Machine-learning estimates, not calculations

## tetragonal CrO2(110) with a tetragonal IrO2(100) overlayer
surrogate r2SCAN+rVV10 results
W_sep: 1.21 J/m^2

## cubic CsBr(110) with a cubic MgPd(110) overlayer
surrogate r2SCAN+rVV10 results
remark: this method failed a lab check: work of separation
W_sep: 0.46 J/m^2

## orthorhombic TlF(100) with a cubic Si(110) overlayer
surrogate r2SCAN+rVV10 results
W_sep: 0.37 J/m^2

## cubic BaS(100) with a cubic CaF2(111) overlayer
surrogate r2SCAN+rVV10 results
W_sep: 0.39 J/m^2

## tetragonal Mo2N(101) with a hexagonal NbN(10-10) overlayer
surrogate r2SCAN+rVV10 results
W_sep: 3.35 J/m^2

## tetragonal Gd2BiO2(001) with a monoclinic TiO(20-1) overlayer
surrogate r2SCAN+rVV10 results
W_sep: 2.44 J/m^2

## PtSi(210) covered by CuPd(110)
surrogate r2SCAN+rVV10 results
remark: this method has passed no lab check, and failed one on pairs that react
W_sep: 3 J/m^2

## hexagonal BeO(10-10) with a tetragonal HfH2(101) overlayer
surrogate r2SCAN+rVV10 results
remark: this method failed a lab check: work of separation
W_sep: 0.82 J/m^2

## Pnma ZrGe(010) on R-3m TlBiS2(0001)
surrogate r2SCAN+rVV10 results
remark: this method failed a lab check: work of separation
W_sep: 1.09 J/m^2

## cubic ThGe(100) with a hexagonal Co(10-11) overlayer
surrogate r2SCAN+rVV10 results
W_sep: 3.09 J/m^2

## Pnma TiSi(001) on R-3m KLaO2(0001)
surrogate r2SCAN+rVV10 results
remark: this method failed a lab check: work of separation
W_sep: 0.58 J/m^2

## hexagonal Ti2GaC(0001) with a hexagonal YGa2(0001) overlayer
surrogate r2SCAN+rVV10 results
W_sep: 3.97 J/m^2

## tetragonal AgTcO4(112) with a tetragonal XeF2(101) overlayer
surrogate r2SCAN+rVV10 results
W_sep: 0.3 J/m^2

## trigonal Co2AlSi2(0001) with a cubic SmRh(110) overlayer
surrogate r2SCAN+rVV10 results
W_sep: 3.13 J/m^2

## Im-3m Mo(110) on Pbcn V2C(110)
surrogate r2SCAN+rVV10 results
W_sep: 5.06 J/m^2

## hexagonal PdTe(0001) with a cubic Ir(111) overlayer
surrogate r2SCAN+rVV10 results
W_sep: 3.02 J/m^2

## cubic CoAl(110) with a hexagonal WN(0001) overlayer
surrogate r2SCAN+rVV10 results
W_sep: 5.52 J/m^2

## trigonal Hf2N2S(0001) with an orthorhombic KAuO2(001) overlayer
surrogate r2SCAN+rVV10 results
W_sep: 0.31 J/m^2

## tetragonal Pa(110) with a hexagonal Ti(10-11) overlayer
surrogate r2SCAN+rVV10 results
W_sep: 3.47 J/m^2

## cubic Co(100) with a tetragonal W5Si3(100) overlayer
surrogate r2SCAN+rVV10 results
W_sep: 3.28 J/m^2

## rhombohedral LiPb(11-20) with a hexagonal YGa2(0001) overlayer
surrogate r2SCAN+rVV10 results
W_sep: 1.74 J/m^2

## orthorhombic ZrPtGe(001) with an orthorhombic Cr3C(001) overlayer
surrogate r2SCAN+rVV10 results
W_sep: 4.56 J/m^2

## hexagonal InN(0001)B with a tetragonal Ba2ZrS4(001) overlayer
surrogate r2SCAN+rVV10 results
W_sep: 1.28 J/m^2

## monoclinic MoTe2(001) with a tetragonal V3S(110) overlayer
surrogate r2SCAN+rVV10 results
W_sep: 1.19 J/m^2

## cubic Ca2Ta2O7(110) with a TiO2(101) (I41/amd) overlayer
surrogate r2SCAN+rVV10 results
W_sep: 1.14 J/m^2

## tetragonal Y2Ge2O7(001) with a cubic RuSi(100) overlayer
surrogate r2SCAN+rVV10 results
W_sep: 1.08 J/m^2

## orthorhombic YCrO3(001) with a cubic LaAlO3(110) overlayer
surrogate r2SCAN+rVV10 results
W_sep: 3.65 J/m^2

## rhombohedral Ca2AsI(10-11) with a cubic PrHg(100) overlayer
surrogate r2SCAN+rVV10 results
remark: this method failed a lab check: work of separation
W_sep: 1.13 J/m^2

## monoclinic LaNbO4(22-1) with a tetragonal Ga2Te5(100) overlayer
surrogate r2SCAN+rVV10 results
W_sep: 0.53 J/m^2

## hexagonal CrSb(0001) with a hexagonal YCu5(10-10) overlayer
surrogate r2SCAN+rVV10 results
W_sep: 2.37 J/m^2

## P43212 Y2Ge2O7(001) on Fm-3m KBr(100)
surrogate r2SCAN+rVV10 results
W_sep: 0.59 J/m^2

## rhombohedral AgInO2(01-12) with a tetragonal Ta2Se(001) overlayer
surrogate r2SCAN+rVV10 results
remark: this method failed a lab check: work of separation
W_sep: 0.71 J/m^2